Estimates only: a machine-learned model predicted what each named method would give, and no value below is a calculation or measurement. Some random noise has been added.

With the ML-predicted r2SCAN+rVV10 functional, the work of separation (relaxed separated slabs minus the joined interface, per unit area, with the impurity on its preferred side) for the Cu (001)/CaF₂ (111) (fluorite structure) boundary decorated with Mn at 1/4 monolayer coverage (remark: this method failed a lab check: a work of adhesion's change between two substrates) works out to about 0.9 J m-2.
ML-predicted r2SCAN+rVV10 relaxed work of separation for Sc₂O₃ (110) (bixbyite structure) coated with Fe (110), with H at an areal density of 10.3 nm^-2 at the boundary (remark: this method failed a lab check: a work of adhesion's change between two substrates): about 1.0 J m-2.
In ML-predicted HSE06 hybrid DFT, the overall binding energy associated with a vacant site bordered by one C and one P in substitutional positions in germanium (remark: all defects neutral) is 1.5 eV.
For reference, the ML-predicted HSE06 hybrid DFT binding energy (positive if they attract) (between neutral defects) for an In–In defect pair (InGe–InGe) in zinc blende Si0.5Ge0.5 (F-43m, ordered alloy structure) is 0.6 eV.
System: the (Agᵢ–Ruᵢ) defect complex in zincblende aluminum arsenide; functional: ML-predicted HSE06 hybrid DFT; binding energy E_b (energy released on pairing) for neutral defects: about 0.9 eV.
For one Al atom in an interstitial position at an interface site in the LaGe (relaxed from COD 7222537)/SiGe (110) stack (remark: an idealized interface), we find the ML-predicted r2SCAN meta-GGA best-site segregation energy to be -2.9 eV.
If you need the trap binding energy (last interstitial only, all species neutral, positive if trapped) for an extra Cu atom between lattice sites attached to a vacant site bordered by two Bi in substitutional positions in diamond-cubic Ge, ML-predicted HSE06 hybrid DFT gives 2.4 eV.
Within the ML-predicted HSE06 hybrid DFT approximation, the binding energy (positive if they attract) (between neutral defects) for a C–H defect pair (C_{i}–H_{O}) in quartz-type GeO2 takes the value 1.93 eV.
The segregation energy (negative when the best interface site is more stable than a site inside the semiconductor) that ML-predicted r2SCAN meta-GGA assigns to interstitial Ag at the Si (110) face beneath a layer of Sb (remark: an idealized interface) is -1.9 eV.
System: the Bi (0001)-on-ZrO₂ (001) (baddeleyite structure) interface carrying an amount of B equivalent to 1.83 ML (remark: this method failed a lab check: a work of adhesion's change between two substrates); functional: ML-predicted r2SCAN+rVV10; relaxed work of separation (cost per unit area of detaching the film, with the impurity on the more favourable face): 0.5 J m-2.
In ML-predicted r2SCAN meta-GGA, the best-site segregation energy (interface minus semiconductor interior) associated with a substitutional C atom at the interface of Ge (001) with an overlayer of Ag (fcc) (remark: an idealized interface) is 0.5 eV.
The predicted work of adhesion (energy per area to part the interface into relaxed surfaces, leaving the impurity where the energy is lower) for Sn (100) in contact with B-terminated ScB₂ (0001) (aluminium diboride structure) across an interface containing 3.6e14 atoms/cm² of C (remark: this method has passed no lab check, and failed one on pairs that react), using ML-predicted r2SCAN+rVV10, is about 1.40 J m-2.
Checked the ML-predicted HSE06 hybrid DFT incremental interstitial binding energy for the Pt interstitial attached to the Te3V cluster in diamond cubic Si (Fd-3m) (remark: all defects neutral) and got 1.2 eV.
